Estimates for ideal, clean interfaces

According to ML-r²SCAN+rVV10, In (101) on a RhSi (001) substrate (remark: this method has passed no lab check, and failed one on pairs that react) has a work of separation of 1.73 J/m².

According to ML-r²SCAN+rVV10, Fm-3m Ir(100) on I41/amd NbBO4(110) (remark: this method failed a lab check: work of separation) has a work of separation of 1.61 J/m².

At the ML-r²SCAN+rVV10 level, Ca3SiO (110)/ZnWO4 (110) shows a work of separation of 1.8 J/m².

According to ML-r²SCAN+rVV10, Mo3Te4 (01-12)/Al (111) has a work of separation of 0.64 J/m².

According to ML-r²SCAN+rVV10, Ir3Si4 (100)/TmOI (001) (remark: this method failed a lab check: work of separation) has a work of separation of 0.55 J/m².

According to ML-r²SCAN+rVV10, LiPd (0001)/Ni3N (10-11) has a work of separation of 3.02 J/m².

At the ML-r²SCAN+rVV10 level, SnO (001)/BiCuS2 (001) shows a work of separation of 0.31 J/m².

At the ML-r²SCAN+rVV10 level, LuIr2 (111)/Ta2C (0001) shows a work of separation of 5.93 J/m².

According to ML-r²SCAN+rVV10, YPt3 (100)/PbS (100) (remark: this method failed a lab check: work of separation) has a work of separation of 2.1 J/m².

According to ML-r²SCAN+rVV10, Hf3Te2 (001)/YB2 (10-11) has a work of separation of 0.88 J/m².

At the ML-r²SCAN+rVV10 level, Ti2AlN (10-10)/tetragonal GeO2 (100) (remark: this method failed a lab check: work of separation) shows a work of separation of 2.34 J/m².

According to ML-r²SCAN+rVV10, YFeO3 (110)/RuAs2 (010) has a work of separation of 1.28 J/m².

According to ML-r²SCAN+rVV10, RuAl (110) on a LiCl (001) substrate (remark: this method failed a lab check: a work of adhesion's change between two substrates) has a work of separation of 0.47 J/m².

At the ML-r²SCAN+rVV10 level, Au2O3 (010)/Bi2Sn2O7 (110) shows a work of separation of 1.37 J/m².

According to ML-r²SCAN+rVV10, Pm-3m TbMg(100) on Pm-3n Mo3Ga(100) has a work of separation of 3.23 J/m².

According to ML-r²SCAN+rVV10, FePt (100)/CaCd2Sb2 (0001) (remark: this method failed a lab check: work of separation) has a work of separation of 2.12 J/m².

According to ML-r²SCAN+rVV10, Fd-3m HfMo2(100) on Pm-3m VRh3(100) has a work of separation of 5.37 J/m².

According to ML-r²SCAN+rVV10, KBr (100)/In2O3 (100) has a work of separation of 0.92 J/m².

At the ML-r²SCAN+rVV10 level, Te2O5 (001)/CsAu (110) shows a work of separation of 0.52 J/m².

At the ML-r²SCAN+rVV10 level, GaAs (110)/SrCN2 (01-12) shows a work of separation of 0.91 J/m².

At the ML-r²SCAN+rVV10 level, Mo3Te4 (01-12)/Bi12GeO20 (110) (remark: this method failed a lab check: work of separation) shows a work of separation of 0.27 J/m².

According to ML-r²SCAN+rVV10, Y2Si2O7 (110)/In2Si2O7 (110) has a work of separation of 2 J/m².

According to ML-r²SCAN+rVV10, Pm-3m TbZn(100) on Pmmn Ag3Sn(001) has a work of separation of 2.39 J/m².

At the ML-r²SCAN+rVV10 level, Na (110) on a TiSi (001) substrate (remark: this method has passed no lab check, and failed one on pairs that react) shows a work of separation of 1.03 J/m².